Surrogate-model predictions

formula  space group  system  theory  migration barrier [eV]
GaAs  F-43m  Co migration by the interstitial mechanism, zinc-blende, charge +2  ML-predicted r2SCAN  0.48